Predictions of a model fitted to DFT for materials that may not exist (not simulated directly).

When CuCd₂MnS₄ (I-42m) is calculated with ML-r2SCAN, the states at the Fermi level is 0.365 per eV per atom.